# Machine-learning estimates for materials that may not exist

Rh3BiTl4 (space group I4/mcm), neutral missing Tl atom, Tl-rich by ML-r2SCAN+rVV10 → ΔEf 0.86 eV
Pb2PtPd4Hf (space group I4/mmm), neutral missing Hf atom, Hf-rich by ML-r²SCAN → ΔEf 3.65 eV
CaGeO2 (space group R-3m), neutral Ca vacancy, Ca-rich by ML-r²SCAN → ΔEf 5.55 eV
Sn3TiO8 (space group Immm), neutral Ti vacancy, Ti-rich by ML-r²SCAN → ΔEf 16.26 eV